Surrogate-model predictions

According to ML-predicted r2SCAN+rVV10, Pm-3n V3Sb(110) on Im-3m Nb(110) has a work of interfacial separation of 4.66 J/m².

At the ML-predicted r2SCAN+rVV10 level, Cmcm YSi(111) on P-6m2 WC(10-11) shows a work of interfacial separation of 2.97 J/m².

According to ML-predicted r2SCAN+rVV10, RuSi(110) [P2₁3] covered by LaMg(100) [Pm3̄m] (remark: this method failed a lab check: work of separation) has a work of interfacial separation of 3.14 J/m².

According to ML-predicted r2SCAN+rVV10, F-43m GaN(111)B on Fdd2 PtF4(100) has a work of interfacial separation of 1.87 J/m².

At the ML-predicted r2SCAN+rVV10 level, Ga₃PO₇(112̄0) [R3m] covered by RhSi(100) [P2₁3] (remark: this method failed a lab check: work of separation) shows a work of interfacial separation of 2.23 J/m².

According to ML-predicted r2SCAN+rVV10, I-42d CuInSe2(110) on P-3m1 CaMg2N2(10-11) has a work of interfacial separation of 0.72 J/m².

According to ML-predicted r2SCAN+rVV10, CaSe(100) [Fm3̄m] covered by C(0001) [P6₃/mmc] (remark: this method failed a lab check: work of separation) has a work of interfacial separation of 0.24 J/m².

At the ML-predicted r2SCAN+rVV10 level, I-42d AgInS2(110) on P-43m Cu3TaSe4(110) shows a work of interfacial separation of 0.72 J/m².

According to ML-predicted r2SCAN+rVV10, HfRu(111) [Pm3̄m] covered by Mn₂Au(001) [I4/mmm] has a work of interfacial separation of 4.03 J/m².

At the ML-predicted r2SCAN+rVV10 level, TaB₂(101̄2) [P6/mmm] covered by BaMoO₃(100) [Pm3̄m] shows a work of interfacial separation of 2.83 J/m².

According to ML-predicted r2SCAN+rVV10, Pm-3m AuZn(111) on Fdd2 Sr3P4(010) (remark: this method failed a lab check: work of separation) has a work of interfacial separation of 1.36 J/m².

According to ML-predicted r2SCAN+rVV10, Nb₃Au(100) [Pm3̄n] covered by ScB₂(112̄0) [P6/mmm] has a work of interfacial separation of 4.62 J/m².